Values estimated by a neural network for materials that may not exist (not calculations)

compound  space group  system  functional  remark  result
W  Im-3m  dilute Fe solute  ML-DFT (r2SCAN)  -  heat of solution from its element 0.96 eV
ZnAs4S8  F-43m  -  ML-DFT (r2SCAN)  -  hole mass 0.86 m_e
Sn2Ti14Sb4N3(0001) slab  P-3m1  -  ML-DFT (r2SCAN)  -  surface energy 1.21 J/m2
amorphous Sn53Zr23In19Zn5 oxide  -  -  ML-DFT (r2SCAN)  a learned potential made the glass  static dielectric constant 16.5
barium lithium tin sulfide Ba3Li4Sn5S15  P-6  (0001) surface plane, from the bulk band edges  ML-hybrid DFT (HSE06)  -  ionization energy 5.51 eV
potassium manganese bromide K2Mn3Br8  C2/m  -  ML-r2SCAN+U+rVV10 and HSE06  -  static dielectric constant 6.06
Ag(111) on BeO(11−20) (wurtzite structure)  -  -  ML-r2SCAN+rVV10 with HSE06 band edges  -  electron barrier 4.98 eV
MoTl/a-HfO2 gate stack  -  -  ML-DFT (r2SCAN)  a learned potential made the glass  unrelaxed work of separation 0.54 J/m²